Rough figures, taken from calculations and perturbed at random

According to approximate HSE06, the N_O-Si_Hf pair in monoclinic HfO2 (remark: N_O–Si_Hf(+5) can rearrange into a lower defect; the host may rearrange around N_O(+6); N_O(+6) may not be converged) has a binding energy for E_F pinned at the host's own trapped hole's level of 1.52 eV.
According to approximate HSE06, Cu substituting for Ga and the In-on-Ga substitution side by side in zinc-blende GaAs has a binding energy for Cu_Ga(-2) + In_Ga(0) → Cu_Ga–In_Ga(-2) of 0.32 eV.
According to approximate HSE06, the Mg_In-Mg_In complex in bixbyite In2O3 (Ia-3) (remark: the host may rearrange around Mg_In–Mg_In(+1); the host may rearrange around Mg_In(+1)) has a binding energy (positive if they attract) (Fermi level at the host's own trapped hole's level) of 1.38 eV.
At the approximate HSE06 level, the first-neighbour pair formed by one N atom in place of a host O atom and substitutional Ga on the Al site in θ-Al2O3 (C2/m) shows a ε(+1/0) referenced to the valence band edge of 1.47 eV.
According to approximate HSE06, Si on Hf's site next to W on Hf's site in Hf0.5Zr0.5O2 in hafnia's polar orthorhombic form, with Hf and Zr in alternate (001) planes has a binding energy (positive if they attract) (Si_Hf(0) + W_Hf(+1) → Si_Hf–W_Hf(+1)) of 0.76 eV.
At the approximate HSE06 level, Ta(i)^+2 in zinc-blende ZnSe (unpaired electrons: 3) (remark: If the spin changes on the way, to 1 unpaired electrons, the barrier in r2SCAN could be as low as 1.30 eV) shows a kinetic barrier to long-range diffusion (in all three dimensions) of 1.84 eV.
At the approximate HSE06 level, a complex of Mg at a B site and substitutional O on the N sublattice in cubic BN shows a binding energy (positive if they attract) (Fermi level at the valence band's top) of 1.36 eV.
At the approximate HSE06 level, Mn substituting for Ga adjacent to one Cd atom in place of a host Ga atom in wurtzite GaN shows a binding energy of the 0 complex of 0.76 eV.
At the approximate HSE06 level, Si occupying one Ga site as a nearest neighbour of a single In vacancy in CuAu-I ordered InGaAs2 (P-4m2) (an ordered alloy) (remark: Si_Ga–v_In(+1) can rearrange into a lower defect; Si_Ga–v_In can rearrange into a lower defect; at or just beyond a band edge in HSE06) shows a thermodynamic +1/0 level above the valence band of 0.02 eV.
According to approximate HSE06, a nearest-neighbor pair of N replacing an O atom and Ca replacing a Ga atom in β-Ga2O3 has a binding energy (attraction positive) for Ca_Ga(-1) + N_O(+4) → Ca_Ga–N_O(+3) of 1.57 eV.
According to approximate HSE06, interstitially diffusing Sb with charge 0 in C (Fd-3m) (diamond-cubic, unpaired electrons: 1) has a long-range migration barrier (in all three dimensions) of 6.18 eV.
According to approximate r2SCAN, the C_O-V_O pair in charge state 0 in ZrO2 (P21/c) (monoclinic) has a diffusion barrier (along [0 1 0]) of 2.65 eV.
According to approximate HSE06, the nearest-neighbour pair of substitutional S on the N site and Ti occupying one Al site in wurtzite AlN (P63mc) has an energy of the +1/0 transition below the conduction band bottom of 1.58 eV.
According to approximate HSE06, Al on Si's site next to interstitial Na in α-quartz SiO2 (remark: the host may rearrange around Al_Si–Na_i(-2); some electrons of Al_Si–Na_i(-2) may be the host's own; the host may rearrange around Na_i(-1)) has a binding energy (positive if they attract) (Al_Si(-1) + Na_i(-1) → Al_Si–Na_i(-2)) of -0.37 eV.
At the approximate HSE06 level, Ge on Si's site next to interstitial H in β-Si3N4 shows an association energy for Ge_Si(0) + H_i(+1) → Ge_Si–H_i(+1) of 0.16 eV.
At the approximate r2SCAN level, Pd migration by the interstitial mechanism in AlAs (F-43m) (zinc-blende, charge 0) (remark: The lowest form's or the saddle's largest moves, in the smaller cell and then in HSE06, add up to over 0.8 Å, so HSE06's value is less sure) shows a diffusion barrier (in all three dimensions) of 0.09 eV.
According to approximate r2SCAN, interstitial Cu carrying total charge +1 in MoS2 (bulk 2H) has a rate-limiting migration barrier (within the (0 0 1) plane) of 0.85 eV.
According to approximate HSE06, the Si_C-F_i complex in 4H-SiC has an energy released by the reaction Si_C(0) + F_i(-1) → Si_C–F_i(-1) of 0.38 eV.
At the approximate HSE06 level, Nb on W's site next to P on Se's site in 2H-WSe2 (P63/mmc) shows a binding energy (positive if they attract) (Nb_W(-1) + P_Se(0) → Nb_W–P_Se(-1)) of -0.53 eV.
At the approximate HSE06 level, the 1NN complex of Zr substituting for La with one N atom in place of a host O atom in hexagonal La2O3 (P-3m1) shows a ε(+3/0) referenced to the valence band edge of 1.87 eV.
At the approximate HSE06 level, a single Sc atom replacing Ti next to one Na atom in place of a host Sr atom in tetragonal SrTiO3 (I4/mcm) (remark: sensitive to the host's soft mode; the perfect host can distort, which the reference lacks; the host may rearrange around Na_Sr–Sc_Ti(0)) shows a binding energy (attraction positive) for Na_Sr(-1) + Sc_Ti(-1) + 2 h⁺ → Na_Sr–Sc_Ti(0) of 1.19 eV.
According to approximate HSE06, the +2 state of Be atom at an interstitial site in WS2 (bulk 2H) has a long-range migration barrier (within the (0 0 1) plane) of 1.02 eV.
At the approximate HSE06 level, N on O's site next to Ti on Hf's site in HfSiO4 (I41/amd) shows a binding energy of the pair in charge state +1 of 0.48 eV.